C10H12N2O4Zn (P-1, no. 2) was studied in ML-HSE06, where its predicted Eg equals 4.40 eV. Within ML-HSE06, Al8O7Br8 (P-1, no. 2) is found to have a predicted Eg of 3.34 eV. K3VTe4PbS (P21/c) was studied in ML-HSE06, where its predicted Eg equals 1.61 eV. K3ScSi2O7 (P63/mmc) was studied in an ML model of an optimally tuned hybrid with spin-orbit coupling, where its predicted Eg equals 7.21 eV. Within ML-HSE06, Li8SeF6 (R-3) is found to have a predicted Eg of 4.95 eV. Within ML-HSE06, Ta8Nb4Sb3TeS2 (I4/mmm, no. 139) is found to have a predicted Eg of 0.00 eV. Within ML-HSE06, Zn3Tl2SeS5 (R3, no. 146) is found to have a predicted Eg of 1.42 eV. Ca2Mn2O7 (P-1, no. 2) was studied in ML-HSE06, where its predicted Eg equals 3.05 eV. Within ML-HSE06, MgGa6Te10 (C2, no. 5) is found to have a predicted Eg of 1.57 eV. C12H15NO4Li (P-1, no. 2) was studied in ML-HSE06, where its predicted Eg equals 3.82 eV. Within ML-HSE06, SnP3Te4 (I4/mmm) is found to have a predicted Eg of 0.00 eV. Ca2GdRuO6 (Pc, no. 7) was studied in ML-HSE06, where its predicted Eg equals 2.78 eV.